crystal	symmetry	system	theory	remark	result
BaZnOS	Cmcm	(001) surface, from the bulk band edges	ML-DFT-HSE06	-	VBM depth below vacuum 4.61 eV
tetragonal AuCaBaSb (101)	P4/nmm	-	ML-DFT-r2SCAN	-	VBM depth below vacuum 3.22 eV
tetragonal SnRbP	P4/nmm	neutral vacant Sn site, Sn-rich conditions	ML-r2SCAN+rVV10	-	formation energy 1.56 eV
LuScTe2	P-3m1	(10-10) surface	ML-r2SCAN+rVV10	-	surface energy per unit area 0.80 J/m^2
amorphous Si67Ca33 oxide	-	-	ML-r2SCAN+rVV10	a learned potential made the glass	density 2.62 g/cm3
tetragonal NbBi2Sb2IrO12	P42/mnm	-	ML-r2SCAN, quasi-harmonic to first order	-	average linear CTE at room temperature (r2SCAN) 4.4 10⁻⁶/K
tetragonal Ba5Si3F	I4/mcm	-	ML-DFT-HSE06	-	estimated bandgap energy 0.00 eV
orthorhombic Mg2NBr	Pna21	Li substitutional on Mg	an ML model of the study of a defect (r2SCAN, against HSE06's band edges)	further charges may be stable	defect formation enthalpy at mid-gap EF under the growth conditions most favourable to the defect 1.93 eV
monoclinic Al2BaSr2N4	C2/c	-	ML-DFT-r2SCAN	-	bulk modulus 94 GPa
trigonal TiHfSrGeO7	P3m1	-	ML-DFT-HSE06	-	high-frequency dielectric constant 3.81
CaLaFeNbO6	Pc	-	ML-r2SCAN+U and HSE06	-	static dielectric constant κ 28.2
ZnGaPO	C2	Mg on Ga's site	ML-r2SCAN with HSE06 band edges	further charges may be stable	E(0/-) - E_VBM 0.21 eV
a-Si0.23Sb0.03Te0.52S0.22	-	-	ML-r2SCAN+rVV10	a learned potential made the glass	E_form -0.18 eV/atom
orthorhombic Zn2PbTe4	Cccm	-	ML-DFT-HSE06	-	estimated bandgap energy 0.40 eV
cubic ZnS(110)/MgSe(100) interface	-	-	ML-r2SCAN+rVV10	this method failed a lab check	work of interfacial separation 0.47 J/m^2
tetragonal Ga8Cu4Au3CsTe16 (100)	I-4	-	ML-DFT-r2SCAN	-	surface energy per unit area 0.31 J/m^2